glassy germanium-arsenic-tellurium-oxygen (38 at.% Ge, 21 at.% As, 24 at.% Te and 17 at.% O)
functional: ML-r2SCAN+D3
remark: a learned potential made the glass
estimated band gap excluding tail states: 1.27 eV

rhombohedral intermetallic ZrPaNb8Fe5 (R3m)
functional: ML-r2SCAN
ω_p: 2.40 eV